A fitted model's guesses for known or invented materials:

[ML-r2SCAN meta-GGA] LaCd on amorphous ZrO2 (remark: a learned potential made the glass): ideal work of separation with unrelaxed surfaces = 3.19 J m⁻²
[ML-r2SCAN meta-GGA] crystalline V3Nb on amorphous SiO2 (remark: a learned potential made the glass): ideal work of separation with unrelaxed surfaces = 2.87 J m⁻²
[ML-r2SCAN meta-GGA] Nb3Hf in contact with amorphous SiO2 (remark: a learned potential made the glass): ideal work of separation with unrelaxed surfaces = 2.64 J m⁻²
[ML-r2SCAN meta-GGA] W3Ca in contact with amorphous SiO2 (remark: a learned potential made the glass): ideal work of separation with unrelaxed surfaces = 2.26 J m⁻²
[ML-r2SCAN meta-GGA] SiZr in contact with amorphous SiO2 (remark: a learned potential made the glass): ideal work of separation with unrelaxed surfaces = 1.23 J m⁻²
[ML-r2SCAN meta-GGA] crystalline Nb3ScN4 in contact with amorphous HfSiO4 (remark: a learned potential made the glass): ideal work of separation with unrelaxed surfaces = 1.18 J m⁻²
[ML-r2SCAN meta-GGA] AuCa in contact with amorphous ZrO2 (remark: a learned potential made the glass): ideal work of separation with unrelaxed surfaces = 2.45 J m⁻²
[ML-r2SCAN meta-GGA] crystalline Ag3Ti in contact with amorphous ZrO2 (remark: a learned potential made the glass): ideal work of separation with unrelaxed surfaces = 2.33 J m⁻²
[ML-r2SCAN meta-GGA] crystalline W3Nb in contact with amorphous ZrO2 (remark: a learned potential made the glass): ideal work of separation with unrelaxed surfaces = 3.30 J m⁻²
[ML-r2SCAN meta-GGA] crystalline AuCaN2 on amorphous ZrO2 (remark: a learned potential made the glass): ideal work of separation with unrelaxed surfaces = 2.19 J m⁻²
[ML-r2SCAN meta-GGA] Ru3Pd in contact with amorphous HfSiO4, with 7 interfacial O atoms per nm² (remark: a learned potential made the glass): ideal work of separation with unrelaxed surfaces = 1.09 J m⁻²
[ML-r2SCAN meta-GGA] Fe3Cr in contact with amorphous Al2O3, with 4.5 interfacial O atoms per nm² (remark: a learned potential made the glass): ideal work of separation with unrelaxed surfaces = 2.03 J m⁻²